# A fitted model's guesses for materials that may not exist (not calculations)

compound & symmetry & case & method & remark & result \\
\hline
amorphous As63Zr24Se13 & - & - & ML-r2SCAN+rVV10 & a learned potential made the glass & Young's modulus 56 GPa \\
S$_{3}$Au$_{3}$As$_{2}$ & Cmcm, #63 & (110) surface & ML-DFT (r2SCAN) & - & adsorption energy of OH by r2SCAN 0.49 eV \\
a-La–Si–Ti–O–N (20.5 at.% La, 18.5 at.% Si, 1.2 at.% Ti, 38.8 at.% O and 20.9 at.% N) & - & - & ML-DFT (r2SCAN) & a learned potential made the glass & predicted gap with tail states 2.93 eV \\
Cu$_{3}$Au(111) deposited on Ti-terminated tetragonal perovskite-structured PbTiO$_{3}$(100) & - & - & ML-r2SCAN+rVV10 with HSE06 band edges & - & electron barrier 0.89 eV \\
a-Hf–W–O (29 at.% Hf, 3.2 at.% W and 67.7 at.% O) & - & - & ML-r2SCAN+rVV10 & a learned potential made the glass & Young's modulus 129 GPa \\
Rh$_{7}$AsP$_{3}$ & I4/mmm, #139 & neutral Rh vacancy (V$_\text{Rh}$), Rh-rich growth conditions & ML-DFT (r2SCAN) & - & defect formation energy 1.15 eV \\
Y2CrSbO7 & Imma & - & ML-r2SCAN+U & without LO-TO splitting & top optical phonon 780 cm-1 \\
Ca$_{3}$MnTe$_{4}$ & Pm$\bar{3}$n, #223 & - & ML-hybrid DFT (HSE06) & - & predicted band gap 2.13 eV \\
Rh(111) on Al2O3(01−12) (corundum structure) & - & - & ML-r2SCAN+rVV10 & this method failed a lab check & work of separation 1.54 J/m² \\
BaPCd4 & Pmma & - & ML-DFT (r2SCAN) & - & energy of formation -0.39 eV/atom \\
Rb$_{9}$LaCu$_{4}$O$_{9}$ & P1, #1 & - & ML-DFT (r2SCAN) & - & static permittivity 9.5 \\
Mn & P63/mmc & dilute Dy solute & ML-DFT (r2SCAN) & - & heat of solution from its element 0.90 eV \\